ML-r²SCAN+rVV10 gives Ni(111) deposited on WSi$_2$(110) (remark: this method failed a lab check) a work of separation of 4.63 J/m².
ML-r²SCAN+rVV10 gives RuAl(110) on Ru-ended RuSi(111) (caesium chloride structure) (remark: this method failed a lab check) a work of separation of 3.84 J/m².
ML-r²SCAN+rVV10 predicts that TiN(001) deposited on GaN(11$\bar{2}$0) (remark: this method failed a lab check) has a work of separation of 1.28 J/m².
ML-r²SCAN+rVV10 predicts that Al3Sc(111) on CaWO4(112) (scheelite structure) (remark: this method failed a lab check) has a work of separation of 0.80 J/m².
ML-r²SCAN+rVV10 gives AgMg(110) deposited on Y$_2$Si$_2$O$_7$(110) (remark: this method failed a lab check) a work of separation of 0.88 J/m².
ML-r²SCAN+rVV10 predicts that Ta(110) on Y2Si2O7(110) (thortveitite structure) (remark: this method failed a lab check) has a work of separation of 1.49 J/m².
ML-r²SCAN+rVV10 gives Fe(110) deposited on Hf-terminated SrHfO$_3$(010) (remark: this method failed a lab check) a work of separation of 1.66 J/m².
ML-r²SCAN+rVV10 gives Rh(111) deposited on Ti-terminated Ti$_5$Si$_3$(10$\bar{1}$1) (remark: this method failed a lab check) a work of separation of 5.20 J/m².
ML-r²SCAN+rVV10 predicts that Pt(111) deposited on V$_2$O$_5$(001) (remark: this method failed a lab check) has a work of separation of 0.60 J/m².
ML-r²SCAN+rVV10 gives Tl(0001) deposited on Ti-terminated Ti$_2$GaC(0001) (remark: this method failed a lab check) a work of separation of 2.44 J/m².
ML-r²SCAN+rVV10 predicts that Rh(001) on NbN(110) (rock salt structure) (remark: this method failed a lab check) has a work of separation of 4.37 J/m².
ML-r²SCAN+rVV10 predicts that Os(0001) deposited on NbN(110) (remark: this method failed a lab check) has a work of separation of 4.34 J/m².